Rough figures, taken from calculations and perturbed at random

approximate hybrid DFT (HSE06) predicts that a Ca–Ba defect pair (CaHf–BaHf) in monoclinic HfO2 (P2_1/c, no. 14) (remark: the host may rearrange around Ba_Hf–Ca_Hf(0); the host may rearrange around Ba_Hf(0); the host may rearrange around Ca_Hf(0)) has a complex binding energy (> 0 is attractive) for Ba(Hf)^0 + Ca(Hf)^0 ⇌ (Ba(Hf)–Ca(Hf))^0 of 1.89 eV.